{"compound": "film of tetragonal Sr2TiO4(001) on kesterite-type Cu2ZnSnS4(100)", "method": "ML-r2SCAN+rVV10", "remark": "this method failed a lab check", "ideal work of separation [J m-2]": 0.32}
{"compound": "cobalt(II) oxide(130)", "space_group": "Ibam, #72", "method": "ML-r²SCAN", "VBM depth below vacuum [eV]": 4.16}
{"compound": "melt-quenched amorphous (Ta2O5)0.681(SiO2)0.319", "method": "ML-r2SCAN+rVV10", "remark": "a learned potential made the glass", "volumetric mass density [g/cm3]": 6.49}
{"compound": "AlTiTeSe2Cl", "space_group": "P4mm, #99", "method": "ML-HSEsol", "estimated band gap E_g [eV]": 0.16}
{"compound": "LaRh2Si2", "space_group": "P4/nmm, #129", "system": "Si–Rh antisite pair, charge: 0", "method": "ML-r²SCAN", "formation energy of a close antisite pair [eV]": 1.37}
{"compound": "amorphous Si83Sc11Ta6 oxynitride with 18% N", "method": "ML-HSE06", "remark": "a learned potential made the glass", "estimated band gap including tail states [eV]": 4.35}
{"compound": "PbFe3Ni4V16O48", "space_group": "C2, #5", "method": "ML-r²SCAN", "E_f [eV atom⁻¹]": -2.26}
{"compound": "WTc4BeGe2(211)", "space_group": "I4/mcm, #140", "method": "ML-r²SCAN", "specific surface energy [J m-2]": 2.16}